{"formula": "MnPd3Zn2", "sg": "Ccce", "xc": "ML-r2SCAN meta-GGA", "shear modulus [GPa]": 57}
{"formula": "Ta3Nb12Fe2Sb3O48", "sg": "C2", "xc": "ML-r2SCAN+U", "remark": "without LO-TO splitting", "highest optical phonon frequency at Γ [cm-1]": 948}
{"formula": "B2Fe5W", "sg": "I4/mcm", "xc": "ML-r2SCAN meta-GGA", "estimated electronic band gap [eV]": 0.00}
{"formula": "RhIr2Sn4", "sg": "R-3m", "xc": "ML-r2SCAN meta-GGA", "formation energy from the elements [eV atom⁻¹]": -0.30}
{"formula": "GaP", "sg": "P63mc", "case": "substitutional Mn impurity at the Ga site (Mn_Ga)", "xc": "an ML model of the study of a defect (r2SCAN, against HSE06's band edges)", "remark": "further charges may be stable", "energy of formation of the defect with the Fermi energy at the gap centre, in the growth limit that favours it [eV]": 0.38}
{"formula": "HgMgS2", "sg": "P-4m2", "case": "Tb on Hg's site", "xc": "ML-r2SCAN with HSE06 band edges", "remark": "further charges may be stable; 4f levels left out", "donor level (+1/0) above Ev [eV]": 2.06}
{"formula": "B2Ni5O10Zr", "sg": "C2", "case": "(100) facet, from the bulk band edges", "xc": "ML-r2SCAN meta-GGA", "ionization potential (IP) [eV]": 5.49}
{"formula": "SnS5", "sg": "P1", "xc": "ML-r2SCAN+rVV10", "estimated electronic band gap [eV]": 1.13}
{"formula": "F13GaInK3Ni3", "sg": "P1", "xc": "ML-r2SCAN+U+rVV10", "bulk elastic modulus [GPa]": 60}
{"formula": "Mg3NZr3", "sg": "Fd-3m", "xc": "ML-r2SCAN meta-GGA", "resistivity ρ at 300 K [μΩ cm]": 142}
{"formula": "Fe2S4Sr", "sg": "P21", "xc": "ML-r2SCAN+U", "bulk elastic modulus [GPa]": 33.0}
{"formula": "ZrIr3(100) with a Na(110) overlayer", "xc": "ML-r2SCAN+rVV10", "remark": "this method failed a lab check", "work of interfacial separation [J/m2]": 1.97}
{"formula": "CuZn(110)/LiNbO3(11−20) stack", "xc": "ML-r2SCAN+rVV10 with HSE06 band edges", "n-type barrier height [eV]": 0.75}
{"formula": "W3Ti–a-Al2O3 interface", "xc": "ML-r2SCAN meta-GGA", "remark": "a learned potential made the glass; this method failed a lab check", "effective workfunction Φ_eff [eV]": 3.87}
{"formula": "glassy Si21.2B20.3O29.8N28.7", "xc": "ML-r2SCAN meta-GGA", "remark": "a learned potential made the glass", "static relative permittivity εr": 5.05}
{"formula": "amorphous Ta0.8In0.2O2.3 on InAs", "xc": "ML-r2SCAN with hybrid band edges", "remark": "a learned potential made the glass; this method failed a lab check", "conduction band offset Ec(Ta0.8In0.2O2.3) − Ec(InAs) [eV]": 2.61}